Surrogate-model predictions

P6/mmm LaZn5(10-10) on P63mc AlN(11-20) / ML-r²SCAN+rVV10 (remark: this method failed a lab check: work of separation) / interface separation energy: 1.74 J m⁻²
film of Fm3̄m Li₂Te(111) on Pnma GeSe(100) / ML-r²SCAN+rVV10 / interface separation energy: 0.38 J m⁻²
Sr(001)/scheelite-type LiYF₄(101) / ML-r²SCAN+rVV10 (remark: this method failed a lab check: a work of adhesion's change between two substrates) / work of interfacial separation per unit area: 0.49 J m⁻²
Pd(001)/orthorhombic perovskite-type LaInO₃(100) / ML-r²SCAN+rVV10 (remark: this method failed a lab check: a work of adhesion's change between two substrates) / work of interfacial separation per unit area: 1.73 J m⁻²
film of I4/mmm Sr₂TiO₄(110) on P4/nmm CaHCl(001) / ML-r²SCAN+rVV10 / interface separation energy: 0.35 J m⁻²
film of F4̄3m InAs(111)A on P6₃mc CdSe(0001)B / ML-r²SCAN+rVV10 / interface separation energy: 1.51 J m⁻²
film of P4₂/n Zr₃Si(100) on I4̄ Cu₂ZnSnS₄(100) / ML-r²SCAN+rVV10 (remark: this method failed a lab check: work of separation) / interface separation energy: 3.26 J m⁻²
film of Fm3̄m Pt(111) on Fm3̄m Rb₂Se(110) / ML-r²SCAN+rVV10 (remark: this method failed a lab check: work of separation) / interface separation energy: 1.22 J m⁻²
P4/mmm FePt(100) on Fm-3m Cu(111) / ML-r²SCAN+rVV10 / interface separation energy: 3.44 J m⁻²
film of Pnma Sr₂Sn(001) on I4̄2d AgAlSe₂(110) / ML-r²SCAN+rVV10 / interface separation energy: 1.02 J m⁻²
film of P6₃/mmc Ti₂AlN(0001) on Pm3̄m PrCd(111) / ML-r²SCAN+rVV10 / interface separation energy: 2.72 J m⁻²
Pm-3m ZrRh3(100) on F-43m GaAs(110) / ML-r²SCAN+rVV10 (remark: this method failed a lab check: work of separation) / interface separation energy: 3.2 J m⁻²
film of Fm3̄m Rb₂SnCl₆(100) on I4₁/a AgTcO₄(112) / ML-r²SCAN+rVV10 / interface separation energy: 0.36 J m⁻²
film of Cmcm ScGe₂(010) on Fd3̄m YRh₂(100) / ML-r²SCAN+rVV10 / interface separation energy: 3.71 J m⁻²
film of Fm3̄m La(110) on Pm3̄n V₃Si(110) / ML-r²SCAN+rVV10 / interface separation energy: 3.06 J m⁻²
film of Pm3̄m Sr₃SnO(100) on Pm3̄m Ca₃BiN(100) / ML-r²SCAN+rVV10 (remark: this method failed a lab check: work of separation) / interface separation energy: 1.05 J m⁻²